Estimated by a model fitted to DFT

surrogate r²SCAN+rVV10 predicts that Fe$_{4}$N(100) (Pm$\bar{3}$m) grown on K$_{2}$HgO$_{2}$(001) (I4/mmm) (remark: this method failed a lab check: work of separation) has a work of separation of 2.1 J/m².

surrogate r²SCAN+rVV10 gives HfB$_{12}$(110) (Fm$\bar{3}$m) grown on BaAgSb(10$\bar{1}$0) (P6$_{3}$/mmc) (remark: this method failed a lab check: work of separation) a work of separation of 1.4 J/m².

surrogate r²SCAN+rVV10 predicts that LaCuOSe(102) (P4/nmm) grown on SrTiO$_{3}$(100) (Pm$\bar{3}$m) has a work of separation of 1.4 J/m².

surrogate r²SCAN+rVV10 gives KZnF$_{3}$(110) (Pm$\bar{3}$m) grown on BN(110) (F$\bar{4}$3m) a work of separation of 0.9 J/m².

surrogate r²SCAN+rVV10 predicts that Fm-3m BaS(100) on Fm-3m LiCl(100) has a work of separation of 0.3 J/m².

surrogate r²SCAN+rVV10 gives CuAu$_{3}$(100) (Pm$\bar{3}$m) grown on WSi$_{2}$(001) (I4/mmm) a work of separation of 3 J/m².

surrogate r²SCAN+rVV10 gives NbRh$_{3}$(100) (Pm$\bar{3}$m) grown on LaRh(010) (Cmcm) a work of separation of 2.9 J/m².

surrogate r²SCAN+rVV10 gives P6/mmm TaB2(10-12) on Fm-3m CoSi2(110) a work of separation of 3.5 J/m².

surrogate r²SCAN+rVV10 gives Ni$_{3}$Si(111) (Pm$\bar{3}$m) grown on WSi$_{2}$(101) (I4/mmm) a work of separation of 4 J/m².

surrogate r²SCAN+rVV10 gives Ti$_{5}$Te$_{4}$(100) (I4/m) grown on ZrSiS(001) (P4/nmm) a work of separation of 0.3 J/m².

surrogate r²SCAN+rVV10 predicts that TiH$_{2}$(112) (I4/mmm) grown on MgPd(111) (Pm$\bar{3}$m) has a work of separation of 2.3 J/m².

surrogate r²SCAN+rVV10 gives YPt$_{3}$(100) (Pm$\bar{3}$m) grown on InS(010) (Pnnm) (remark: this method failed a lab check: work of separation) a work of separation of 2.3 J/m².

surrogate r²SCAN+rVV10 predicts that Ni$_{3}$Si(111) (Pm$\bar{3}$m) grown on Tb(10$\bar{1}$1) (P6$_{3}$/mmc) has a work of separation of 3.4 J/m².

surrogate r²SCAN+rVV10 predicts that LaZn$_{5}$(0001) (P6/mmm) grown on Ta$_{2}$GaC(0001) (P6$_{3}$/mmc) has a work of separation of 4.3 J/m².

surrogate r²SCAN+rVV10 predicts that AlP(110) (F$\bar{4}$3m) grown on Se(10$\bar{1}$0) (P3$_{1}$21) has a work of separation of 0.6 J/m².

surrogate r²SCAN+rVV10 gives CoCr$_{2}$O$_{4}$(100) (Fd$\bar{3}$m) grown on BaTiO$_{3}$(100) (P4mm) a work of separation of 2.1 J/m².